Approximate values from a learned model for real and hypothetical materials:

tetragonal CoSn2(110) on a brownmillerite Ba2In2O5(100) substrate / ML-r2SCAN+rVV10 with HSE06 band edges (remark: this method failed a lab check) / Schottky barrier Φ_n: 0.7 eV